Machine-learning estimates, not calculations

| crystal | functional | remark | result |
|---|---|---|---|
| Pb(001) on AlPO4(10−12) (berlinite structure) | estimated r²SCAN+rVV10 | this method failed a lab check: a work of adhesion's change between two substrates | work of separation (WoS) 0.25 J m⁻² |
| film of Co(100) (Fm-3m) on ZnTe(100) (F-43m) | estimated r²SCAN+rVV10 | this method failed a lab check: work of separation | work of interfacial separation 1.56 J m⁻² |
| film of LuIr2(111) (Fd-3m) on GeO2(101) (P42/mnm) | estimated r²SCAN+rVV10 | this method failed a lab check: work of separation | work of interfacial separation 3.54 J m⁻² |
| Pnnm PtO2(100) on F-43m InSb(110) | estimated r²SCAN+rVV10 | - | work of interfacial separation 2.25 J m⁻² |